# Neural-network predictions for known or invented materials (not first-principles results)

V3Rh on 4H-SiC(0001) was studied in ML-r2SCAN with HSE06 band edges (remark: this method failed a lab check), where its electron injection barrier equals 1.09 eV.
Ca2N on 4H-SiC(0001) was studied in ML-r2SCAN with HSE06 band edges (remark: this method failed a lab check), where its electron injection barrier equals 1.36 eV.